ML-r2SCAN+rVV10 shifted to the HSE06 gap predicts that strontium calcium gallium arsenide (Sr2CaGa2As4) [C2/m] has an ideal solar cell efficiency η (thickness L = 0.5 μm, direct absorption) of 13.5 %.
ML-r2SCAN+U shifted to the HSE06 gap predicts that zirconium bismuth chromium oxide (ZrBiCrO6) [P4_2nm] has an ideal solar cell efficiency η (thickness L = 0.5 μm, direct absorption) of 9.3 %.
ML-r2SCAN shifted to the HSE06 gap gives potassium manganese hafnium sulfide (K2MnHfS4) [P2/m] an ideal solar cell efficiency η (thickness L = 0.5 μm, direct absorption) of 16.0 %.
ML-r2SCAN shifted to the HSE06 gap+SOC gives O47SeSi16Ti8 [P1] an ideal solar cell efficiency η (thickness L = 0.5 μm, direct absorption) of 5.2 %.
ML-r2SCAN shifted to the HSE06 gap predicts that Na2Sr2Nb4O13 [I4/mmm] has an ideal solar cell efficiency η (thickness L = 0.5 μm, direct absorption) of 0.4 %.
ML-r2SCAN shifted to the HSE06 gap gives potassium calcium fluoride (K3Ca2F7) [I4/mmm] an ideal solar cell efficiency η (thickness L = 0.5 μm, direct absorption) of 0.0 %.
ML-r2SCAN shifted to the HSE06 gap gives Cl2Cs2I2O6Pb [I4_1/amd] an ideal solar cell efficiency η (thickness L = 0.5 μm, direct absorption) of 0.1 %.
ML-r2SCAN+rVV10 shifted to the HSE06 gap predicts that Ca14Mg2Mn7Sc2Se26 [P-1] has an ideal solar cell efficiency η (thickness L = 0.5 μm, direct absorption) of 6.7 %.
ML-r2SCAN shifted to the HSE06 gap gives Mg4Sc5Ti3S16 [R-3m] an ideal solar cell efficiency η (thickness L = 0.5 μm, direct absorption) of 22.3 %.
ML-r2SCAN+rVV10 shifted to the HSE06 gap gives Ge2TeSe6 [C2/m] an ideal solar cell efficiency η (thickness L = 0.5 μm, direct absorption) of 6.5 %.
ML-r2SCAN+rVV10 shifted to the HSE06 gap predicts that Au8F48RuSb7 [P-1] has an ideal solar cell efficiency η (thickness L = 0.5 μm, direct absorption) of 17.3 %.
ML-r2SCAN shifted to the HSE06 gap gives I4La6O18RbS3Sb [P1] an ideal solar cell efficiency η (thickness L = 0.5 μm, direct absorption) of 1.3 %.